# Predictions of a model fitted to DFT for known or invented materials

Calculations on the tetragonal TeO$_{2}$(101)/orthorhombic Si$_{2}$CN$_{4}$(100) heterointerface with ML-r2SCAN+rVV10 with HSE06 band edges yield a barrier height for electrons going from Si$_{2}$CN$_{4}$ to TeO$_{2}$ of -2.06 eV.